Properties predicted by machine learning for materials that may not exist (not calculations):

| Crystal | Space group | Theory | Result |
|---|---|---|---|
| Bi8Ca4Pt3 | Pmn2_1 | ML-r2SCAN+rVV10 | highest plasma frequency 4.68 eV |
| Ag12Au10Ir8Sr15 | C2/m | ML-r²SCAN | plasmonic quality −ε1/ε2 at 633 nm 0.19 |